Surrogate-model predictions

Bi2SiO5(110) with a Cu3Al(001) overlayer by surrogate r2SCAN+rVV10 (remark: this method failed a lab check: work of separation) => ideal work of separation 2.04 J/m^2
Pt(111) on In2O3(110) (bixbyite structure) by surrogate r2SCAN+rVV10 (remark: this method failed a lab check: a work of adhesion's change between two substrates) => ideal work of separation 1.62 J/m^2
LaN(100) with a t-HfO2(001) overlayer by surrogate r2SCAN+rVV10 => ideal work of separation 1.88 J/m^2
Ru(0001) with an Y4C5(100) overlayer by surrogate r2SCAN+rVV10 => ideal work of separation 2.34 J/m^2
P42/mnm RuO2(110) on F-43m YNiSb(110) by surrogate r2SCAN+rVV10 (remark: this method failed a lab check: work of separation) => ideal work of separation 2.83 J/m^2
TiN(100) with a hexagonal NbN(10-11) overlayer by surrogate r2SCAN+rVV10 => ideal work of separation 2.48 J/m^2
Zr9S2(001) with a TiSi(210) overlayer by surrogate r2SCAN+rVV10 => ideal work of separation 3.16 J/m^2
V2AlC(0001) with a BaAg2(121) overlayer by surrogate r2SCAN+rVV10 => ideal work of separation 2.21 J/m^2
ScB12(100) with a ZrMo2(100) overlayer by surrogate r2SCAN+rVV10 => ideal work of separation 5.85 J/m^2
NbC(100) with a Ni2Si(100) overlayer by surrogate r2SCAN+rVV10 => ideal work of separation 3.39 J/m^2
Pm-3m ZrRu(100) on Cmcm ScGe2(010) by surrogate r2SCAN+rVV10 => ideal work of separation 4.23 J/m^2
Rb2SnCl6(100) with a TaO2(110) overlayer by surrogate r2SCAN+rVV10 (remark: this method failed a lab check: work of separation) => ideal work of separation 0.74 J/m^2